Surrogate-model predictions

{"compound": "garnet Y₃Al₅O₁₂", "system": "migration of the chromium interstitial, q=0", "method": "ML-estimated r2SCAN meta-GGA", "migration barrier [eV]": 0.73}
{"compound": "rutile tin(IV) oxide", "system": "migration of the manganese interstitial, q=+4", "method": "ML-estimated r2SCAN meta-GGA", "migration barrier [eV]": 1}
{"compound": "MgO", "space_group": "Fm-3m", "system": "Ge migration by the interstitial mechanism, rock-salt, charge +4", "method": "ML-estimated r2SCAN meta-GGA", "migration barrier [eV]": 2.54}
{"compound": "3C-carborundum", "system": "migration of the yttrium interstitial, q=+3", "method": "surrogate r2SCAN meta-GGA", "migration barrier [eV]": 2.87}
{"compound": "rutile titanium(IV) oxide", "system": "migration of the germanium interstitial, q=+2", "method": "ML-r2SCAN meta-GGA", "migration barrier [eV]": 0.88}
{"compound": "orthorhombic disilicon dinitride oxide", "system": "migration of the chromium interstitial, q=+3", "method": "surrogate r2SCAN meta-GGA", "migration barrier [eV]": 0.75}
{"compound": "hexagonal boron nitride", "system": "migration of the platinum interstitial, q=+2", "method": "ML-r2SCAN meta-GGA", "migration barrier [eV]": 0.57}
{"compound": "gold (Au)", "system": "vacancy-mediated germanium diffusion on the gold sublattice", "method": "surrogate r2SCAN meta-GGA", "migration barrier [eV]": 0.39}